Estimated by a model fitted to DFT

crystal; symmetry; case; theory; result
h-BN; -; hafnium replacing a boron atom next to magnesium at a boron site; ML-HSE06; E_B (neutral) 3.83 eV
α-SnO; -; substitutional Fe on the Sn site in the first coordination shell of In occupying one Sn site; estimated HSE06; binding energy (positive if they attract) (Fe_Sn(+1) + In_Sn(-1) → Fe_Sn–In_Sn(0)) 0.28 eV
tetragonal SrTiO3; -; phosphorus replacing a titanium atom beside carbon replacing a strontium atom; ML-estimated HSE06; association energy for C_Sr(-2) + P_Ti(+1) → C_Sr–P_Ti(-1) 0.82 eV
cubic Sc2O3; Ia-3; C on O's site next to Mg on Sc's site; ML-HSE06; binding energy evaluated at the conduction band's bottom -0.75 eV
sapphire (Al2O3); -; Fe on Al's site next to Hf on Al's site; ML-estimated HSE06; fixed-charge binding energy (q = 0) 1.01 eV
monoclinic HfO2; P21/c; Se_O substitution next to silicon on the hafnium site; ML-HSE06; binding energy (positive if they attract) (Fermi level at the host's own trapped hole's level) 2.08 eV
diamond-cubic Ge; -; In on Ge's site next to interstitial K; ML-HSE06; energy lowering upon pairing, In_Ge(-1) + K_i(+1) → In_Ge–K_i(0) 0.43 eV
cubic diamond (C); -; P occupying one C site with Sc occupying one C site as its nearest neighbour; estimated HSE06; binding energy (positive if they attract) (between neutral defects) 3.1 eV